Li$_3$Zn$_2$RuO$_6$ [C2/m, monoclinic]
functional: ML-r2SCAN
largest local spin moment inside an integration sphere: 1.58 μB

MgCdMn4S8 [I-4m2]
functional: ML-r2SCAN
largest local spin moment inside an integration sphere: 3.91 μB

La$_2$MnPt$_3$ [R$\bar{3}$m, rhombohedral]
functional: ML-r2SCAN
largest local spin moment inside an integration sphere: 4.00 μB

Mn(NO$_3$)$_2$Br$_2$ [C2/m, monoclinic]
functional: ML-r²SCAN+U+rVV10
largest local spin moment inside an integration sphere: 4.14 μB

NaV$_2$Cu$_2$O$_4$ [C2/m, monoclinic]
functional: ML-r2SCAN
largest local spin moment inside an integration sphere: 1.38 μB

ZrTaV$_4$Zn$_8$ [P$\bar{3}$m1, trigonal]
functional: ML-r2SCAN
largest local spin moment inside an integration sphere: 1.70 μB

Zr$_3$Y$_2$UO$_9$ [C2/m, monoclinic]
functional: ML-r²SCAN+U
largest local spin moment inside an integration sphere: 2.05 μB

Sr$_{22}$YVGa$_2$Sn [Amm2, orthorhombic]
functional: ML-r2SCAN
largest local spin moment inside an integration sphere: 2.68 μB